Learned estimates of DFT results for real and hypothetical materials

With ML-DFT-r2SCAN, we obtain for Hf₂N₂Se [P6₃/mmc, No. 194] an effective mass of a hole (m*h) of 0.54 mₑ.
With ML-r2SCAN with HSE06 band edges, we obtain for a substitutional niobium impurity at the silicon site in La₄Si₂O₇Se₃ [I4₁/amd, No. 141] (in the growth that favours it most) (remark: further charges may be stable) a defect formation energy at mid-gap of 1.92 eV.
Calculations on Zn₂ZrO₄(110) [Pnma, No. 62] with ML-DFT-r2SCAN yield a specific surface energy of 0.94 J m⁻².
Calculations on Ca₂ZrF₈(100) [Pnma, No. 62] (from the bulk band edges) with ML-DFT-r2SCAN yield an ionization potential (IP) of 9.20 eV.
Calculations on amorphous (SiO₂)₀.₇₃(ZrO₂)₀.₂₇ with ML-r2SCAN with HSE06's shift (remark: a learned potential made the glass; this method failed a lab check) yield an estimated Tauc optical gap of 5.92 eV.
Calculations on Tc in Pt at 750 K with ML-DFT-r2SCAN yield a grain boundary segregation free energy of 0.02 eV.
Calculations on cadmium stannate (Cd₂SnO₄) [P4₁22, No. 91] (temperature: 300) with ML-DFT-r2SCAN yield a direction-averaged phonon thermal conductivity of the isotopically pure crystal at 300 K from the Boltzmann transport equation with r2SCAN of 7.4 W m⁻¹ K⁻¹.
With ML-r2SCAN+rVV10 with HSE06 band edges, we obtain for chromium(110) deposited on barium tungstate (001) a Schottky barrier Φn of 1.50 eV.